Q: What does ML-DFT (r2SCAN) give for Sc₇Pt₂S₂(101̄) surface [C2/m]?
A: The surface energy per unit area is 1.12 J/m^2.

Task: estimate the ML-r²SCAN+rVV10 result for FeZr₃I₃ [P2₁/m].
Answer: enthalpy of formation -0.73 eV atom⁻¹

Task: estimate the ML-r²SCAN+rVV10 result for the (100) surface of MgGeO2(OH)2 [C2/m].
Answer: valence band maximum below the vacuum level 6.65 eV

Q: What does ML-hybrid DFT (HSE06) give for Ba₂Mn₂Si₇Te₂P₁₀(010) surface [Cc] (from the bulk band edges)?
A: The valence band maximum below the vacuum level is 5.01 eV.